single-layer PtS2/Ni(100) was studied in ML-r2SCAN+rVV10 with HSE06 band edges (remark: this method failed a lab check), where its Schottky barrier height for electrons equals 1.25 eV.
Hf(0001) on NiSi(011) (MnP structure) was studied in ML-r2SCAN+rVV10 (remark: this method failed a lab check), where its interfacial cleavage energy equals 4.04 J/m².
Within ML-r2SCAN+rVV10 with HSE06 band edges, P-1 Ca2V2O7(001) on Fddd BaAu2P4(001) is found to have an Ev(Ca2V2O7) - Ev(BaAu2P4) of -3.74 eV.
Br12 S1 Zr6 [R-3] was studied in ML-r2SCAN+rVV10, where its average electron effective mass equals 3.4 m_0.